| Crystal | Symmetry | Method | Room-temperature resistivity [uOhm cm] |
|---|---|---|---|
| CaTiPt | P4/nmm | ML-r2SCAN | 38 |
| HfRu | Pnma | ML-PBEsol | 23 |
| BaPd2Sn | Pmmn | ML-r2SCAN | 22 |
| Ba3Pt2Au4 | C2/m | ML-r2SCAN | 25 |
| DyCo4B | P31m | ML-r2SCAN | 50 |
| Ac2NPo | P4/nmm | ML-r2SCAN | 59 |
| La13TiAg9Pd13 | P2/m | ML-r2SCAN | 67 |
| LiC8 | P6/mmm | ML-r2SCAN | 4.2 |
| Mg5Rh6Tl | Immm | ML-r2SCAN | 6 |
| Y4NbN5 | I4 | ML-r2SCAN | 36 |
| Y3Rh2Ge | C2/c | ML-r2SCAN | 98 |
| ZrMo2 | Fd-3m | ML-r2SCAN | 13 |
| La6Mg3Cu3N4 | P4/mmm | ML-r2SCAN | 53 |
| NdPt5Au4 | Cmmm | ML-r2SCAN | 15 |
| Y5ZnSb3 | P6_3/mcm | ML-PBEsol+SOC | 88 |
| Mg2Mn6CuPd9 | Cm | ML-r2SCAN | 14 |
| Lu9Al6V3Ge2 | Fm-3m | ML-r2SCAN | 148 |
| Nd2Zn5Sn | Cmcm | ML-r2SCAN | 57 |
| SrIr3P2 | P6/mmm | ML-r2SCAN | 44 |
| Ni2CuGa | Fm-3m | ML-PBEsol+SOC | 6 |
| Zr5Al3N | P6_3/mcm | ML-r2SCAN | 118 |
| Pd8Pt2Ga | C2/m | ML-r2SCAN | 24 |
| FeSi3 | I4/m | ML-r2SCAN | 51 |
| V3ZnB8 | P6/mmm | ML-r2SCAN | 19 |
| In3AsPd2Rh6 | C2/m | ML-r2SCAN | 24 |
| La9Hf8N14 | P4mm | ML-r2SCAN | 48 |
| Ru2MnCo | Fm-3m | ML-PBEsol | 20 |
| CaSc | Im-3m | ML-r2SCAN | 65 |
| Mn2Ir9Zn | P4/mmm | ML-PBEsol | 30 |
| CuZr4S8 | F-43m | ML-r2SCAN | 70 |
| YMnSb2 | P4/nmm | ML-r2SCAN | 40 |
| MgZr3N | Pm-3m | ML-r2SCAN | 34 |